Machine-learning estimates, not calculations

[ML-predicted r2SCAN meta-GGA] 3C-silicon carbide, Si-vacancy-assisted migration of Si-site Re, charge state -2: migration barrier = 3.68 eV
[surrogate HSE06 hybrid DFT] Sc2O3 [Ia-3], S migration by the interstitial mechanism, bixbyite, charge 0: migration barrier = 1.55 eV
[estimated HSE06 hybrid DFT] bixbyite indium(III) oxide, Ge hopping between interstitial positions, charge state +4: migration barrier = 1.48 eV
[ML-predicted r2SCAN meta-GGA] rutile titanium dioxide, Ti-vacancy-assisted migration of Ti-site Fe, charge state 0: migration barrier = 1.91 eV
[ML-estimated r2SCAN meta-GGA] Si (silicon), Si-vacancy-assisted migration of Si-site Cr, charge state -2: migration barrier = 1.56 eV
[surrogate HSE06 hybrid DFT] cuprite copper(I) oxide, Ag hopping between interstitial positions, charge state +1: migration barrier = 0.28 eV
[surrogate HSE06 hybrid DFT] bixbyite yttria, As hopping between interstitial positions, charge state +1: migration barrier = 1.1 eV
[ML-predicted r2SCAN meta-GGA] α-quartz germania, I hopping between interstitial positions, charge state -1: migration barrier = 0.38 eV
[ML-r2SCAN meta-GGA] bulk 2H-tungsten disulfide, Y hopping between interstitial positions, charge state +3: migration barrier = 1.56 eV
[estimated HSE06 hybrid DFT] zinc-blende ZnS, Zn-vacancy-assisted migration of Zn-site Ti, charge state 0: migration barrier = 1.54 eV
[ML-estimated r2SCAN meta-GGA] InP (indium phosphide), S hopping between interstitial positions, charge state +2: migration barrier = 1.23 eV
[ML-estimated r2SCAN meta-GGA] corundum aluminum oxide, O-vacancy-assisted migration of O-site Si, charge state 0: migration barrier = 3.49 eV
[ML-r2SCAN meta-GGA] CdTe (cadmium telluride), Sb hopping between interstitial positions, charge state +1: migration barrier = 0.62 eV
[estimated r2SCAN meta-GGA] diamond-cubic carbon, C-vacancy-assisted migration of C-site As, charge state -2: migration barrier = 7.47 eV
[ML-estimated r2SCAN meta-GGA] AlAs (aluminum arsenide), Br hopping between interstitial positions, charge state +3: migration barrier = 1.75 eV
[ML-predicted r2SCAN meta-GGA] garnet YAG, Sb hopping between interstitial positions, charge state +5: migration barrier = 2.01 eV
[ML-estimated r2SCAN meta-GGA] tetragonal tin monoxide, O-vacancy-assisted migration of O-site S, charge state 0: migration barrier = 2.11 eV
[surrogate r2SCAN meta-GGA] monoclinic hafnia, Al hopping between interstitial positions, charge state +1: migration barrier = 2.59 eV